Machine-learning estimates, not calculations

the interface between Pb(001) and ScN(001) was studied in estimated r2SCAN+rVV10 (remark: this method failed its lab check), where its work of separation equals 0.57 J/m².

Within estimated r2SCAN+rVV10, the orthorhombic KO(010)/rhombohedral KDyS2(0001) interface is found to have a work of separation of 0.63 J/m².

Within estimated r2SCAN+rVV10, the monoclinic Ni3Sn4(100)/body-centered cubic Na(100) interface is found to have a work of separation of 1.37 J/m².

Pm-3m ScRh3(100) on P21/c Pd7Se2(10-1) was studied in estimated r2SCAN+rVV10, where its work of separation equals 3.75 J/m².

Within estimated r2SCAN+rVV10, the tetragonal SnO2(101)/trigonal AlPO4(0001) interface is found to have a work of separation of 2.27 J/m².

Within estimated r2SCAN+rVV10, Fm-3m BaTe(100) on P2/c InNbO4(010) is found to have a work of separation of 1.27 J/m².

Within estimated r2SCAN+rVV10, Pnma SrRuO3(100) on Fm-3m Ir2P(110) is found to have a work of separation of 2.12 J/m².

Within estimated r2SCAN+rVV10, F-43m ZnTe(100) on Pmmm KAuO2(010) is found to have a work of separation of 0.56 J/m².

Within estimated r2SCAN+rVV10, the TaN(11-20) [P-62m]/hexagonal TaB2(10-11) interface is found to have a work of separation of 2.1 J/m².

Within estimated r2SCAN+rVV10, the tetragonal BaSe3(001)/orthorhombic CdP2(100) interface is found to have a work of separation of 0.56 J/m².

the cubic TiRu(110)/tetragonal PdS(110) interface was studied in estimated r2SCAN+rVV10 (remark: this method failed a lab check: work of separation), where its work of separation equals 2.85 J/m².

Fm-3m Au(111) on I41/amd Sn(110) was studied in estimated r2SCAN+rVV10, where its work of separation equals 1.81 J/m².